These calculated values have been blurred a little, so none is exact.

Based on approximate r²SCAN, the lowest calculated energy vs. the NN pair (charge -2, separation 3.96 Å) for N on S's site next to Nb on W's site in 2H-WS2 (P63/mmc) is estimated at -0.14 eV.
What does approximate HSE06 give for the barrier height for holes going from Si<sub>0.5</sub>Ge<sub>0.5</sub> to Si of the interface between the Si<sub>0.5</sub>Ge<sub>0.5</sub> film and the Si(111) substrate (remark: the alloy is an ordered stand-in)? 0.61 eV.
The barrier height for holes going from BiTeI to GeBi<sub>2</sub>Te<sub>4</sub> that approximate r2SCAN+rVV10 with HSE06 band edges assigns to a GeBi<sub>2</sub>Te<sub>4</sub>/BiTeI heterobilayer (remark: this method failed a lab check: barrier for holes) is -0.7 eV.
The approximate r²SCAN value of the migration energy (E<sub>m</sub>) parallel to [0 1 0] for Al-vacancy-assisted migration of Al-site La in θ-Al<sub>2</sub>O<sub>3</sub> (C2/m, 3- charge state) (remark: The r2SCAN search in the smaller supercell gave a path whose top lies 0.3 eV above this path's highest saddle in that same cell) is about 3.06 eV.
Modelling Mg on Hf's site next to a vacancy of O in HfO2 (Pca21) (remark: the host may rearrange around Mg_Hf(0)) with approximate HSE06, one finds that the pair binding energy for neutral pair from neutral constituents (isolated defects minus complex) is 6.9 eV.
Q: What is the approximate PBE0 metastable trap level E<sub>t</sub> − E<sub>v</sub> (2-/3-) for an O-site vacancy next to the H interstitial in α-Al<sub>2</sub>O<sub>3</sub>? A: about 8.31 eV.
Method: approximate HSE06; property: trap level E<sub>t</sub> − E<sub>v</sub> (0/3-); structure: a Nb-on-Zr substitution next to a Zr-site vacancy in m-ZrO<sub>2</sub> (remark: the host may rearrange around Nb_Zr–v_Zr(0)); value: about 1.71 eV.
Note that the approximate r²SCAN pair binding energy for Al<sub>Si</sub> (q = 0) + N<sub>O</sub> (q = +2) -> (Al<sub>Si</sub>–N<sub>O</sub>) (q = +2) (isolated defects minus complex) for an Al-on-Si substitution next to a N-on-O substitution in hafnon (HfSiO<sub>4</sub>) (remark: the host may rearrange around Al_Si–N_O(+2)) is 2.86 eV.
For interstitial B diffusion in α-quartz SiO<sub>2</sub> (P3<sub>2</sub>21, 3+ charge state), the approximate r²SCAN activation barrier for 3D migration (upper bound) is 1.59 eV.
Result for O in place of As or P at the interface of In0.5Ga0.5As on InP(001) (1.43×10¹⁴ per cm²), approximate r²SCAN level, impurity segregation energy (interface minus bulk In<sub>0.5</sub>Ga<sub>0.5</sub>As): -0.14 eV.
As for Sc on Hf's site next to Sr on Hf's site in HfO2 (Pca21), the trap level E<sub>t</sub> − E<sub>v</sub> (0/1-) with approximate r²SCAN comes out at about 0.77 eV.
